At the ML-HSEsol level, Cs2RbSbSe4 in P21/c shows an electronic permittivity of 3.9.
At the ML-HSE level, SrLaFeHfO6 in F-43m, No. 216 shows an electronic permittivity of 4.5.
At the ML-r²SCAN level, CaAg2TiS4 in I-42m shows an electronic permittivity by r2SCAN of 6.4.
According to ML-HSE, Ga2SnTe in R3m has an electronic permittivity of 14.
According to ML-r²SCAN, MgLa4Si3O13 in C2/c has an electronic permittivity by r2SCAN of 3.6.
According to ML-r²SCAN, FeTlCdSe3 in Cm has an electronic permittivity by r2SCAN of 8.
According to ML-HSE, lutetium oxide fluoride in P-1, No. 2 has an electronic permittivity of 3.1.
According to ML-HSE, Fr2NaMnH6 in P-3m1 has an electronic permittivity of 2.9.
According to ML-r²SCAN, ordered Sn0.5Ge0.5Te in Pmc21, No. 26 has an electronic permittivity by r2SCAN of 19.
According to ML-r²SCAN, Al3VO7 in R3m, No. 160 has an electronic permittivity of 3.3.
At the ML-r2SCANh level, PdSb32O47 in P1 shows an electronic permittivity of 4.9.
According to ML-r2SCAN+U and HSE06, Li3NbV2O6F6 in R3, No. 146 has an electronic permittivity of 3.2.
According to ML-r²SCAN, barium lanthanum indate in P21/c, No. 14 has an electronic permittivity of 4.2.
According to ML-r²SCAN, Sr2AgBSe2O12 in P-1, No. 2 has an electronic permittivity of 3.6.
According to ML-r2SCAN+U and HSE06, BaCo2(VO4)2 in R-3 has an electronic permittivity of 4.1.
At the ML-HSE level, magnesium germanium nitride in P21, No. 4 shows an electronic permittivity of 4.5.